Approximate values: calculated results with some random noise added.

For the ideal work of separation (W_sep) of the interface between Pt3Sn(111) and Mg-ended KMgF3(001) (remark: this method failed a lab check: a work of adhesion's change between two substrates), approximate r2SCAN+rVV10 yields 0.73 J/m^2.
This section concerns Ga hopping between interstitial positions in rutile stannic oxide (triply positive), whose barrier to migration in the [0 0 1] direction in approximate DFT-r2SCAN is about 0.46 eV.
System: largely disordered Tc3Sr on amorphous Al2O3 with 4.5 O/nm² between them (remark: a learned potential made the glass); functional: approximate DFT-r2SCAN; work of separation W_sep without relaxation: 2.31 J/m^2.
The entry for a lattice vacancy adjacent to a lattice vacancy in diamond cubic elemental silicon (Fd-3m, no. 227) records the approximate DFT-r2SCAN relative energy of the most stable configuration found at 5.45 Å separation (q = 0, closest pair set to zero) as 2.05 eV.
[approximate DFT-HSE06] The three-dimensional migration energy for Ge hopping between interstitial positions in 3C-carborundum (net charge 0) is about 1.56 eV.
Approximate DFT-HSE06 puts the highest transition state energy for dopant hopping for In-vacancy-assisted migration of In-site Ge in zinc-blende indium(III) phosphide (doubly negative) at about 3.35 eV.
Approximate DFT-HSE06 predicts the (2+/+) thermodynamic transition level above the valence band edge for a N substitutional on O adjacent to a P substitutional on Si in zircon-type ZrSiO4 to be 0.96 eV.
Evaluating the E_b for neutral pair from neutral constituents (isolated defects minus complex) for an Al substitutional on Ga adjacent to an In substitutional on Ga in β-gallia with approximate DFT-HSE06 gives -0.03 eV.
For a system consisting of the Si1−xGex (x = 0.34375)/Si interface, pseudomorphic on Si(001), the approximate HSE06 + SOC band offset CBM(Si) − CBM(Si0.65625Ge0.34375) is about -0.32 eV.
For B_Si at the a-Co0.50Si0.50/Si contact (plane 4, site 1, 4 Si neighbours, sample 3), the approximate r2SCAN (VASP, relaxed, k points: 4) segregation energy E_seg from the bulk is -0.16 eV.
Our approximate DFT-r2SCAN estimate of the (2−/4−) thermodynamic transition level above the valence band edge for an Al vacancy defect adjacent to a H interstitial in rhombohedral lanthanum aluminum oxide (remark: at or just beyond a band edge in HSE06) is 4.85 eV.
The entry for Na hopping between interstitial positions in monoclinic hafnium dioxide (singly positive) records the approximate DFT-HSE06 migration barrier within the (-1 0 2) plane as about 2.7 eV.
Result for a C substitutional on O in bixbyite indium sesquioxide (remark: at or just beyond a band edge in HSE06), approximate DFT-HSE06 level, (2+/−) thermodynamic transition level above the valence band edge: 3.09 eV.
Turning to a Mg substitutional on Hf adjacent to a Sc substitutional on Hf in polar orthorhombic hafnium dioxide (Pca2_1, no. 29), the approximate DFT-HSE06 metastable (2−/3−) thermodynamic transition level below the conduction band edge amounts to 4.51 eV.
Approximate r2SCAN+rVV10 with HSE06 band edges puts the band offset VBM(MoSSe) − VBM(HfSeS) for 1L-HfSeS/1L-MoSSe (remark: this method failed a lab check: barrier for holes) at about 0.44 eV.
When R-3m YOF(0001) on Cmce P(010) is treated with approximate r2SCAN+rVV10 with HSE06 band edges, the band offset CBM(YOF) − CBM(P) is about 3.29 eV.
